Ra3Nb2O2(AsO4)4 in P-1, Zr_Nb center, growth conditions giving the lowest defect formation energy
functional: ML-r²SCAN with HSE06 band edges
remark: further charges may be stable
E_form at the VBM (q = -1): 2.7 eV

lanthanum aluminium oxide (LaAlO3) in R-3c, La_Al center, growth conditions giving the lowest defect formation energy
functional: ML-r²SCAN with HSE06 band edges
remark: further charges may be stable
E_form at the VBM (q = -1): 11.0 eV

Cs2Bi4Se7 in P21/m, V_Se center, growth conditions giving the lowest defect formation energy
functional: ML-r²SCAN+rVV10 with HSE06 band edges
remark: further charges may be stable
E_form at the VBM (q = -1): 2.4 eV

BaSrZn2O2Se2 in P3m1, V_Se center, growth conditions giving the lowest defect formation energy
functional: ML-r²SCAN with HSE06 band edges
remark: further charges may be stable
E_form at the VBM (q = -1): 4.9 eV

Nb2MoO8 in P1, Ti_Nb center, growth conditions giving the lowest defect formation energy
functional: ML-r²SCAN with HSE06 band edges
remark: further charges may be stable
E_form at the VBM (q = -1): 2.2 eV

LiAuF4 in C2/c, O on F's site, in the growth that favours it most
functional: ML-r²SCAN with HSE06 band edges
remark: further charges may be stable
E_form at the VBM (q = -1): 5.6 eV

dirubidium disulfide (Rb2S2) in P-62m, N_S center, growth conditions giving the lowest defect formation energy
functional: ML-r²SCAN+rVV10 with HSE06 band edges
remark: further charges may be stable
E_form at the VBM (q = -1): 6.0 eV

LiCuP3O9 in P212121, Mg_Cu center, growth conditions giving the lowest defect formation energy
functional: ML-r²SCAN with HSE06 band edges
remark: further charges may be stable
E_form at the VBM (q = -1): 5.2 eV

HfZrO4 in P-1, Cr on Zr's site, in the growth that favours it most
functional: ML-r²SCAN with HSE06 band edges
remark: further charges may be stable
E_form at the VBM (q = -1): 3.7 eV

AgIn2AsS2 in I-4m2, Mg_In center, growth conditions giving the lowest defect formation energy
functional: ML-r²SCAN+rVV10 with HSE06 band edges
remark: further charges may be stable
E_form at the VBM (q = -1): 1.8 eV

MgHgCd2S4 in I-42m, Li_Mg center, growth conditions giving the lowest defect formation energy
functional: ML-r²SCAN+rVV10 with HSE06 band edges
remark: further charges may be stable
E_form at the VBM (q = -1): 1.5 eV

AgHg2BS4 in Pmn21, Li on Hg's site, in the growth that favours it most
functional: ML-r²SCAN with HSE06 band edges
remark: further charges may be stable
E_form at the VBM (q = -1): 0.9 eV

Ca4MgSi2N6 in Fddd, H_i center, growth conditions giving the lowest defect formation energy
functional: ML-r²SCAN with HSE06 band edges
remark: further charges may be stable
E_form at the VBM (q = -1): 3.7 eV

Ba3(PO4)2 in R-3m, interstitial H, in the growth that favours it most
functional: ML-r²SCAN with HSE06 band edges
remark: further charges may be stable
E_form at the VBM (q = -1): 7.1 eV

HgGa4P4Se in R3m, Si on P's site, in the growth that favours it most
functional: ML-r²SCAN with HSE06 band edges
remark: further charges may be stable
E_form at the VBM (q = -1): 1.5 eV

molybdenum sulfoselenide (MoSeS) in P-6m2, V_Mo center, growth conditions giving the lowest defect formation energy
functional: ML-r²SCAN+rVV10 with HSE06 band edges
remark: further charges may be stable
E_form at the VBM (q = -1): 4.4 eV